# ML-estimated resistivity of NbPPt: 215 μΩ·cm